# A fitted model's guesses for real and hypothetical materials

ML-r2SCAN+U predicts that monoclinic K4VCdCl8F4 (C2/m) has an electron band mass of 11 m_0.